Estimates for ideal, clean interfaces

## YPd₃(100)/CuScO₂(112̄0) stack
ML-r²SCAN+rVV10 results
remark: this method failed a lab check: work of separation
W_sep: 2 J/m²

## Sr(001)/Sr-terminated SrVO₃(001) (cubic perovskite structure) stack
ML-r²SCAN+rVV10 results
remark: this method has passed no lab check, and failed one on pairs that react
W_sep: 0.88 J/m²

## InN(0001)B/KAuO₂(011) stack
ML-r²SCAN+rVV10 results
W_sep: 0.84 J/m²

## YRh₂(111)/TaN(101̄0) [P6̄2m] stack
ML-r²SCAN+rVV10 results
W_sep: 4.24 J/m²

## Pm-3m Sc3InN(110) on Im-3m Fe(100)
ML-r²SCAN+rVV10 results
W_sep: 2.77 J/m²

## LaPt₂(111)/GeS(100) stack
ML-r²SCAN+rVV10 results
remark: this method failed a lab check: work of separation
W_sep: 1.65 J/m²

## ZrTe(101̄0)/HfS₂(0001) stack
ML-r²SCAN+rVV10 results
remark: this method failed a lab check: work of separation
W_sep: 0.29 J/m²

## R-3m PdCoO2(01-15) on Fm-3m Ni(111)
ML-r²SCAN+rVV10 results
W_sep: 2.43 J/m²

## Pd₃Sn(111)/Pt(100) stack
ML-r²SCAN+rVV10 results
W_sep: 3.56 J/m²

## As(0001)/LaZn(100) stack
ML-r²SCAN+rVV10 results
W_sep: 1.91 J/m²

## TiB₂(101̄2)/YZn(110) stack
ML-r²SCAN+rVV10 results
W_sep: 3.15 J/m²

## rhombohedral Al₂O₃(0001)/AgInS₂(110) stack
ML-r²SCAN+rVV10 results
W_sep: 0.96 J/m²

## V(100)/CaSnF₆(011̄2) stack
ML-r²SCAN+rVV10 results
remark: this method failed a lab check: work of separation
W_sep: 2.88 J/m²

## Fm-3m LaS(100) on I41/amd TiO2(112)
ML-r²SCAN+rVV10 results
remark: this method failed a lab check: work of separation
W_sep: 1.43 J/m²

## InOF(101)/ZnRh₂O₄(110) stack
ML-r²SCAN+rVV10 results
W_sep: 2.22 J/m²

## Fe(110)/TiSi(001) stack
ML-r²SCAN+rVV10 results
W_sep: 3.66 J/m²